ML-HSE06 + spin-orbit coupling predicts that the Sn/Si0.34375Ge0.65625 heterojunction on Si0.5Ge0.5(001) (remark: this method failed a lab check) has a CBO (Si0.34375Ge0.65625 − Sn) of -0.01 eV. ML-r²SCAN predicts that the Mg3Tl/a-ZrO2 interface (remark: a learned potential made the glass; this method failed a lab check) has an effective work function of 3.49 eV. ML-r2SCAN+rVV10 predicts that Bi3Te2As3I3 [Cm] has a ΔHf of -0.20 eV/atom. an ML model of a dielectric-dependent hybrid + spin-orbit coupling predicts that the Ba0.5Pb0.5Hf0.75Sn0.25O3/AgTaO3 heterojunction on SrTiO3(001) (remark: this method failed a lab check) has a CBO (AgTaO3 − Ba0.5Pb0.5Hf0.75Sn0.25O3) of -0.79 eV. ML-r²SCAN predicts that the Mg2Mn21C5(010) surface [Imm2] has an Ead of F using r²SCAN of -1.99 eV. an ML model of a dielectric-dependent hybrid + spin-orbit coupling predicts that the La0.5Bi0.5Al0.25Sc0.75O3/LaGa0.5Sc0.5O3 heterojunction on SrTiO3(001) (remark: this method failed a lab check) has a VBO (La0.5Bi0.5Al0.25Sc0.75O3 − LaGa0.5Sc0.5O3) of 0.96 eV. ML-r²SCAN gives GdDyH2O2 [P-1] a bulk modulus of 123 GPa. an ML model of a dielectric-dependent hybrid + spin-orbit coupling gives the β-In0.5Ga1.5O3/β-Ga2O3 heterojunction on β-Al0.75Ga1.25O3(001) (remark: this method failed a lab check) a CBO (β-Ga2O3 − β-In0.5Ga1.5O3) of 0.42 eV. ML-r²SCAN gives NbNi4Sn3 [I4/mmm] a rigidity modulus of 40.6 GPa. ML-r2SCAN, quasi-harmonic to first order gives Li2YCu4Ge8Bi12 [P-6m2] a r2SCAN-calculated average linear thermal expansivity at room temperature of 17.8 ×10⁻⁶ K⁻¹. ML-HSE gives S5AuBi2 [R-3m] an estimated band gap of 0.00 eV. ML-r²SCAN gives a film of VGe2 on AlSb (110) an interfacial energy σ of 1.10 J m-2. ML-r2SCAN with HSE06 band edges gives a Zr-for-Y substitution in YAgMgF6 [P4_2nm] (remark: further charges may be stable) an E(−/0) - E_VBM of 4.59 eV. an ML model of the study of a defect (r2SCAN+rVV10, against HSE06's band edges) predicts that a Li-for-Mg substitution in MgHg2S3 [Imm2] (remark: further charges may be stable) has a ΔHf of the defect at EF = E_VBM + Eg/2 in its most favorable growth limit of 0.30 eV. ML-HSE predicts that Pb4CaMn2MoO12 [R3m] has an ion-clamped dielectric constant of 6.23. ML-r²SCAN gives a neutral Si monovacancy in LaRh2Si2 [I4/mmm] (Si-rich) a ΔEf of 2.88 eV. ML-RPBE predicts that the Ga6Sn7(10-11) surface [R-3m] has a work function Φ of 4.00 eV. ML-r²SCAN gives Sc2Zn16Ga [R3m] an intraband plasma frequency of 4.19 eV. ML-r2SCAN+rVV10 predicts that an orthorhombic BaGeO3 (001)/GaSe (0001) (P-6m2) stack (remark: this method failed a lab check) has a work of separation per unit area of 0.30 J m-2. ML-r²SCAN predicts that the Lu3Al6Ga3Re8(01-12) surface [R-3] has a work function Φ of 4.14 eV. ML-r²SCAN predicts that Cu2NiGe2Ir2Pt [F-43m] has a ΔHf of -0.14 eV/atom. ML-r2SCAN+rVV10 with HSE06 band edges predicts that the monoclinic AsS2 (100)/orthorhombic BaZnF4 (010) heterointerface has a VBO (AsS2 − BaZnF4) of 3.29 eV. ML-r2SCAN+rVV10 predicts that a-As7Sb6Se59Si28 (remark: a learned potential made the glass) has an E of 14.8 GPa. ML-r²SCAN predicts that Pd8Al2Si [C2/m] has a rigidity modulus of 41.8 GPa. ML-r2SCAN+rVV10 with HSE06 band edges predicts that the Cu3Au (111)/single-layer GaS junction (remark: this method failed a lab check) has an n-type SBH of 0.63 eV. ML-r²SCAN gives Y2MgHf [P4/mmm] a rigidity modulus of 30.1 GPa. ML-r²SCAN gives LaPdAg2 [Cmcm] (remark: without LO-TO splitting) a highest optical phonon frequency at Γ of 159 cm⁻¹. ML-r²SCAN gives GaSi3 [P-3] an estimated band gap of 0.00 eV. ML-r2SCAN with HSE06 band edges predicts that an O-for-N substitution in orthorhombic NH3BH3 (remark: further charges may be stable) has an E(−/0) - E_VBM of 4.61 eV. ML-r²SCAN predicts that Mo3Al4B2 [C2] has a rigidity modulus of 118 GPa. ML-RPBE gives the Hf5AuBi2(110) surface [I4/mcm] a ΔE_ads(CH3) at the RPBE level of -0.08 eV. ML-r²SCAN gives NdYSc2O6 [Pmc2_1] a rigidity modulus of 85 GPa.